Hg2CdZn2Be3Te8 (P-4, No. 81) by ML-r2SCAN+rVV10 => estimated energy band gap 1.58 eV
Cd3SrO4 (Pmn21), interstitial H by ML-DD-RSH-CAM (remark: further charges may be stable) => (+/0) CTL above the VBM 2.76 eV
ZrSi2Bi6O15 (P-3m1, No. 164) by ML-HSE06 with spin-orbit coupling where it matters, over all directions => electron effective mass 0.70 mₑ
Sb in Ti at 550 K by ML-r²SCAN => intergranular segregation free energy -0.31 eV
a-Hf0.65Al0.35O1.47N0.24 by ML-r2SCAN+rVV10 (remark: a learned potential made the glass) => elastic modulus 160 GPa
Pb2ScRuO6 (C2/m, No. 12) by ML-HSE => estimated energy band gap 1.34 eV
CoAl(110) on CaF2(110) (fluorite structure) by ML-r2SCAN+rVV10 (remark: this method failed a lab check) => ideal work of separation 0.53 J m⁻²
Hf6C3N (R3, No. 146), C/N site exchange, charge: 0 by ML-r²SCAN => formation energy of a close antisite pair -0.12 eV